Estimates, from a fitted model

For each compound: ML-estimated formation enthalpy [eV/atom]; ML-estimated point of fusion [K]; ML-estimated average volume per atom [Å³]
Al3C2Cl3O5 -2.07 793 18.53
Br4Ta (I41/amd, no. 141) -1.04 703 29.2
LuAl4 -0.32 1320 18.79
PbAu -0.11 723 23.8
AgPI2O2 -1.17 645 25.3
BaBe4 (Cmcm, no. 63) 0.13 1427 16.78
HoIO -3.01 1753 23.5
NiS0.8O0.2 -0.58 1419 13.35
Au2In -0.16 857 18.60
KIF4 -2.00 533 18.49
Eu2Se2S -2.03 1650 25.1
FePF8 -2.63 436 13.50
Eu3Rh -0.37 967 33.6
P3Y -0.89 1484 19.45
Co3.9Mo9.1 0.00 1851 14.03
Sr2Zr2CrBO9 -3.28 2098 12.41